Task: estimate the ML-DFT-r2SCAN result for Si3Ag18Bi3AsS25 (space group #99).
Answer: plasma frequency 1.28 eV